1. interface between HfZn2 and Si (110), with segregated Y: ML-r²SCAN interface energy 0.1 J m⁻²
2. AgMg(110) on PtSi(111) (MnP structure): ML-r2SCAN+rVV10 (remark: this method failed a lab check) interfacial cleavage energy 2.2 J m⁻²
3. Eu2Zr3Ti3Ge3Pd4 [Imma, no. 74]: ML-r²SCAN intraband plasma frequency 1.7 eV
4. melt-quenched amorphous Ge15Si40As45: ML-r2SCAN with HSE06's shift (remark: a learned potential made the glass; this method failed a lab check) predicted Tauc-plot optical bandgap 1.1 eV
5. Ni2TaGe [I4/mmm, no. 139]: ML-r²SCAN K_0 217 GPa
6. tetragonal NbGa3 (001)/TiO2 (110) [P42/mnm] interface: ML-r2SCAN+rVV10 (remark: this method failed a lab check) work of separation (WoS) 1.2 J m⁻²
7. Ga (gallium) [I4/mmm, no. 139], silver dissolved at low concentration: ML-r²SCAN heat of solution with respect to the pure elemental solute 0.4 eV
8. Ta [Im-3m], dilute Rh solute: ML-r²SCAN heat of solution with respect to the pure elemental solute -1.5 eV